The ML-estimated transverse sound velocity v_T of Na2Al0.13Ge0.87Se3 is 1.6 km/s.